1. Sc<sub>3</sub>CPd<sub>2</sub>B<sub>3</sub> in P-62m, #189: ML-r²SCAN bulk modulus B<sub>0</sub> 168 GPa
2. La<sub>0.5</sub>Y<sub>0.5</sub>ScO<sub>3</sub>/PbHf<sub>0.5</sub>Ti<sub>0.5</sub>O<sub>3</sub> interface grown on KNbO<sub>3</sub>(001): an ML model of a dielectric-dependent hybrid + SOC (remark: this method failed a lab check) valence band discontinuity ΔE<sub>v</sub> (positive if higher in La<sub>0.5</sub>Y<sub>0.5</sub>ScO<sub>3</sub>) -0.99 eV